Surrogate-model predictions

Task: estimate the surrogate r2SCAN+rVV10 result for the Mo(110)/Ti6O(10-10) interface.
Answer: work of separation W_sep 4.4 J m⁻²

Q: What does surrogate r2SCAN+rVV10 give for the TiSi2(001) (Fddd)/hexagonal NbN(10-12) interface?
A: The work of separation W_sep is 3.9 J m⁻².

Q: What does surrogate r2SCAN+rVV10 give for Cu(111) on ZrSi(210) (FeB structure) (remark: this method has passed no lab check, and failed one on pairs that react)?
A: The work of separation W_sep is 2.8 J m⁻².

Task: estimate the surrogate r2SCAN+rVV10 result for the LaPt2(111)/BiOI(001) interface (remark: this method failed a lab check: work of separation).
Answer: work of separation W_sep 1 J m⁻²

Q: What does surrogate r2SCAN+rVV10 give for P63/mmc Nb2GaC(0001) on Fm-3m PaAs(100)?
A: The work of separation W_sep is 3.3 J m⁻².

Q: What does surrogate r2SCAN+rVV10 give for P63/mmc Ho(10-10) on P6/mmm LaCu2(10-11)?
A: The work of separation W_sep is 2.4 J m⁻².

Task: estimate the surrogate r2SCAN+rVV10 result for the Ti3O(0001)/InSb(111)B interface (remark: this method failed a lab check: work of separation).
Answer: work of separation W_sep 3 J m⁻²

Q: What does surrogate r2SCAN+rVV10 give for Fm-3m Pd(100) on R-3m NaHoS2(10-14) (remark: this method failed a lab check: work of separation)?
A: The work of separation W_sep is 1.7 J m⁻².

Q: What does surrogate r2SCAN+rVV10 give for the SrPd5(0001)/Mo(110) interface?
A: The work of separation W_sep is 4.9 J m⁻².

Task: estimate the surrogate r2SCAN+rVV10 result for the CrB(010)/PtCoO2(0001) interface.
Answer: work of separation W_sep 5.8 J m⁻²

Task: estimate the surrogate r2SCAN+rVV10 result for P6/mmm YCu5(10-10) on R-3c GaF3(0001) (remark: this method failed a lab check: work of separation).
Answer: work of separation W_sep 2.7 J m⁻²

Task: estimate the surrogate r2SCAN+rVV10 result for the B(01-12)/BaTe(100) interface.
Answer: work of separation W_sep 1.2 J m⁻²

Q: What does surrogate r2SCAN+rVV10 give for the Cd(0001)/MoO3(100) interface (remark: this method failed a lab check: work of separation)?
A: The work of separation W_sep is 0.5 J m⁻².

Task: estimate the surrogate r2SCAN+rVV10 result for Fm-3m Pd(100) on Fm-3m Pt(100).
Answer: work of separation W_sep 4.6 J m⁻²

Task: estimate the surrogate r2SCAN+rVV10 result for the InGaO3(0001)/RbNdO2(10-14) interface.
Answer: work of separation W_sep 1.3 J m⁻²

Task: estimate the surrogate r2SCAN+rVV10 result for the Y2BiO2(001)/KMgH3(100) interface (remark: this method failed a lab check: work of separation).
Answer: work of separation W_sep 0.7 J m⁻²

Q: What does surrogate r2SCAN+rVV10 give for the Fe3Al2Si4(010)/K2Te(110) interface (remark: this method failed a lab check: work of separation)?
A: The work of separation W_sep is 0.6 J m⁻².

Q: What does surrogate r2SCAN+rVV10 give for Be(0001) on ReB2(10−10) (rhenium diboride structure) (remark: this method has passed no lab check, and failed one on pairs that react)?
A: The work of separation W_sep is 4.4 J m⁻².

Q: What does surrogate r2SCAN+rVV10 give for the CdTe(111)B/BaAgP(0001) interface?
A: The work of separation W_sep is 1.1 J m⁻².

Task: estimate the surrogate r2SCAN+rVV10 result for P63/mmc Pr(0001) on P63/mmc K3P(10-10) (remark: this method failed a lab check: work of separation).
Answer: work of separation W_sep 0.6 J m⁻²

Task: estimate the surrogate r2SCAN+rVV10 result for the t-ZrO2(101)/Li2CeP2(0001) interface.
Answer: work of separation W_sep 0.7 J m⁻²

Task: estimate the surrogate r2SCAN+rVV10 result for the Mo3Si(100)/La3TaO7(100) interface (remark: this method failed a lab check: work of separation).
Answer: work of separation W_sep 1.6 J m⁻²

Task: estimate the surrogate r2SCAN+rVV10 result for the PtCoO2(01-12)/Ag3PSe4(010) interface (remark: this method failed a lab check: work of separation).
Answer: work of separation W_sep 0.9 J m⁻²

Task: estimate the surrogate r2SCAN+rVV10 result for the NbSi2(0001)/tetragonal MoO2(101) interface.
Answer: work of separation W_sep 2.7 J m⁻²